Estimated by a model fitted to DFT

| crystal | case | functional | binding energy in the neutral charge state [eV] |
|---|---|---|---|
| wurtzite ZnO | Ga_Zn-F_i complex | ML-predicted HSE06 | 2.57 |